Surrogate-model predictions

[ML-estimated HSE06] 4H-SiC, substitutional Ge on the Si site immediately neighbouring the Co_i defect (remark: shallow levels aren't counted): +2/+1 level relative to the VBM = 0.54 eV
[ML-predicted HSE06] ferroelectric orthorhombic HfO2, nearest-neighbor pair of a Mn_i interstitial and a Be_i interstitial (remark: shallow levels aren't counted): -3/-4 charge-state transition energy above the VBM = 5.92 eV
[ML-estimated HSE06] cubic Sc2O3 (Ia-3), N_i defect and W substituting for Sc side by side (remark: shallow levels aren't counted): transition level above valence band (-2/-3) = 5.46 eV
[ML-predicted HSE06] wurtzite GaN, As_N substitutional defect immediately neighbouring substitutional La on the Ga site (remark: shallow levels aren't counted): +3/+2 thermodynamic level (from VBM) = 0.08 eV
[ML-HSE06] baddeleyite (ZrO2), complex of Cd at a Zr site and a Sb atom occupying a Zr site (remark: shallow levels aren't counted): +2/+1 level relative to the VBM = 0.26 eV
[estimated HSE06] rutile SnO2, substitutional Zn on the Sn sublattice beside As in place of one Sn atom (remark: shallow levels aren't counted): transition level above valence band (+1/0) = 0.59 eV
[ML-HSE06] 2H-WS2, Ge on W's site next to Re on W's site (remark: shallow levels aren't counted): ε(0/-1) above the valence band maximum = 0.19 eV
[surrogate HSE06] α-quartz SiO2, nearest-neighbor pair of Li at a Si site and C in place of one O atom (remark: shallow levels aren't counted): transition level above valence band (+2/+1) = 2.84 eV